Surrogate-model predictions

formula & space group & case & theory & result \\
\hline
cubic Y2O3 & Ia-3 & O at an interstitial site and one Be atom in place of a host Y atom on neighbouring sites & surrogate HSE06 & stabilization energy of the pair in Be_Y(+1) + O_i(+1) → Be_Y–O_i(+2) 1.31 eV \\
monoclinic ZrO2 & - & nearest-neighbor pair of Sn on the Zr site and Li at a Zr site & estimated HSE06 & binding energy of the complex formed via Li_Zr(+1) + Sn_Zr(0) → Li_Zr–Sn_Zr(+1) 0.32 eV \\
4H-SiC & P63mc & single B atom replacing C as a nearest neighbour of the Mg-on-Si substitution & ML-estimated HSE06 & complex binding energy with E_F at the valence band's top 1.53 eV \\
polar orthorhombic HfO2 & - & complex of Br in place of one O atom and a Ti atom occupying a Hf site & ML-estimated HSE06 & defect-pair binding energy for Br_O(+3) + Ti_Hf(0) → Br_O–Ti_Hf(+3) 0.8 eV \\
zinc-blende GaAs & - & C at an interstitial site with an interstitial Li atom as its nearest neighbour & ML-predicted HSE06 & E_B (neutral) 1.09 eV \\
diamond cubic Si & - & N_i interstitial next to a Ni atom at an interstitial site & estimated HSE06 & binding energy in the neutral charge state 0.76 eV \\
wurtzite AlN & - & Sb on the Al site paired with substitutional Sn on the Al sublattice & ML-HSE06 & defect-pair binding energy for Sb_Al(0) + Sn_Al(+1) → Sb_Al–Sn_Al(+1) 0.21 eV \\
HfZrO4 & Pc & Al on Zr's site next to Si on Zr's site, an ordered alloy & ML-HSE06 & binding energy (positive if they attract) (between neutral defects) 0.71 eV \\
CaF2 & Fm-3m & As_F-O_F pair & ML-predicted HSE06 & neutral binding energy 2.02 eV \\
wurtzite ZnO & - & nearest-neighbor pair of nitrogen replacing an oxygen atom and an Al_Zn substitution & ML-HSE06 & binding energy evaluated at the conduction band's bottom 0.85 eV \\
C-type Sc2O3 & - & C on O's site next to Mg on Sc's site & estimated HSE06 & binding energy (positive if they attract) (between neutral defects) 3.03 eV \\
β-Ga2O3 & - & substitutional indium on the gallium sublattice beside a Ba_Ga substitution & estimated HSE06 & pair binding energy for a Fermi level at the conduction band's bottom 0 eV \\
alpha-Ge & - & Ti on Ge's site next to a vacancy of Ge & ML-estimated HSE06 & binding energy associated with Ti_Ge(0) + v_Ge(-2) → Ti_Ge–v_Ge(-2) 0.95 eV \\
wurtzite GaN & - & complex of a Nb_Ga substitution and P on the N site & estimated HSE06 & association energy for Nb_Ga(0) + P_N(0) → Nb_Ga–P_N(0) 0.34 eV \\
HfSiO4 & I41/amd & Ga_Hf-W_Si complex & surrogate HSE06 & stabilization energy of the pair in Ga_Hf(-1) + W_Si(+2) → Ga_Hf–W_Si(+1) 1.11 eV \\
β-Si3N4 & P63/m & Mn_i interstitial beside an Al_Si substitution & estimated HSE06 & binding energy in the neutral charge state 3.37 eV \\